{"formula": "Ag₃ZrSc₄", "sg": "P4/mmm", "case": "point defect V_Sc⁰, under scandium-rich conditions", "xc": "ML-DFT (r2SCAN)", "defect formation energy [eV]": 1.9}
{"formula": "SbZnAu₃", "sg": "R3̄", "case": "point defect V_Au⁰, under gold-rich conditions", "xc": "ML-DFT (r2SCAN)", "defect formation energy [eV]": 0.4}
{"formula": "V₃As₂C", "sg": "P4₁32", "case": "point defect Vac_C⁰, under carbon-rich conditions", "xc": "ML-DFT (r2SCAN)", "defect formation energy [eV]": 0.7}
{"formula": "NpLiCsO₃", "sg": "Cmcm", "case": "point defect V_O⁰, under oxygen-rich conditions", "xc": "ML-DFT (r2SCAN)", "defect formation energy [eV]": 6.0}
{"formula": "HgAg₂GeTe₂S₂", "sg": "Pc", "case": "point defect V_Ag⁰, under silver-rich conditions", "xc": "ML-DFT (r2SCAN)", "defect formation energy [eV]": 0.5}
{"formula": "Nb₂Sr₃O₈", "sg": "R3̄m", "case": "point defect V_O⁰, under oxygen-rich conditions", "xc": "ML-DFT (r2SCAN)", "defect formation energy [eV]": 5.9}
{"formula": "Ba2Li2NiO2Se2", "sg": "I4/mmm", "case": "neutral Ni vacancy, Ni-rich", "xc": "ML-DFT (r2SCAN)", "defect formation energy [eV]": 1.4}
{"formula": "HgCd2S3", "sg": "Fdd2", "case": "neutral Cd vacancy, Cd-rich", "xc": "ML-DFT (r2SCAN)", "defect formation energy [eV]": 3.7}
{"formula": "CsAsP₂O₇", "sg": "C2", "case": "point defect V_O⁰, under oxygen-rich conditions", "xc": "ML-DFT (r2SCAN)", "defect formation energy [eV]": 3.3}
{"formula": "Zr₃ScMnN₅", "sg": "Cm", "case": "point defect V_N⁰, under nitrogen-rich conditions", "xc": "ML-DFT (r2SCAN)", "defect formation energy [eV]": 3.0}
{"formula": "Ta5Te4", "sg": "C2/m", "case": "neutral Ta vacancy, Ta-rich", "xc": "ML-DFT (r2SCAN)", "defect formation energy [eV]": 1.0}
{"formula": "Ir₂RuO₆", "sg": "P3̄1m", "case": "point defect V_O⁰, under oxygen-rich conditions", "xc": "ML-DFT (r2SCAN)", "defect formation energy [eV]": 3.6}
{"formula": "BiZr₄Li₃PC₃O₂", "sg": "C2", "case": "point defect V_Bi⁰, under bismuth-rich conditions", "xc": "ML-DFT (r2SCAN)", "defect formation energy [eV]": 0.9}
{"formula": "GaIr", "sg": "Cmcm", "case": "point defect V_Ir⁰, under iridium-rich conditions", "xc": "ML-DFT (r2SCAN)", "defect formation energy [eV]": 0.6}
{"formula": "AgFeSc₂As₂O₂", "sg": "P4̄m2", "case": "point defect V_Fe⁰, under iron-rich conditions", "xc": "ML-DFT (r2SCAN)", "defect formation energy [eV]": 0.7}
{"formula": "ZnAu₂Li₆", "sg": "R3̄m", "case": "point defect V_Zn⁰, under zinc-rich conditions", "xc": "ML-DFT (r2SCAN)", "defect formation energy [eV]": 0.6}
{"formula": "silver antimonate", "sg": "R3̄c", "case": "point defect V_O⁰, under oxygen-rich conditions", "xc": "ML-DFT (r2SCAN)", "defect formation energy [eV]": 2.7}
{"formula": "GaLaSe₂", "sg": "Pm", "case": "point defect V_Ga⁰, under gallium-rich conditions", "xc": "ML-r2SCAN+rVV10", "defect formation energy [eV]": 0.8}
{"formula": "BaCN2", "sg": "R3c", "case": "neutral N vacancy, N-rich", "xc": "ML-DFT (r2SCAN)", "defect formation energy [eV]": 3.1}
{"formula": "SnAg₆La₂Ca", "sg": "P6₃/m", "case": "point defect V_Ag⁰, under silver-rich conditions", "xc": "ML-DFT (r2SCAN)", "defect formation energy [eV]": 0.6}
{"formula": "AlLiSi₂As₄", "sg": "Pc", "case": "point defect V_Li⁰, under lithium-rich conditions", "xc": "ML-r2SCAN+rVV10", "defect formation energy [eV]": 2.3}
{"formula": "Sc₂N", "sg": "P6₃/mmc", "case": "point defect V_Sc⁰, under scandium-rich conditions", "xc": "ML-DFT (r2SCAN)", "defect formation energy [eV]": 2.7}
{"formula": "palladium oxide", "sg": "P6₃/mmc", "case": "point defect V_Pd⁰, under palladium-rich conditions", "xc": "ML-DFT (r2SCAN)", "defect formation energy [eV]": 0.9}
{"formula": "MgSr₂BaSi₂O₈", "sg": "P3̄m1", "case": "point defect V_Si⁰, under silicon-rich conditions", "xc": "ML-DFT (r2SCAN)", "defect formation energy [eV]": 13.4}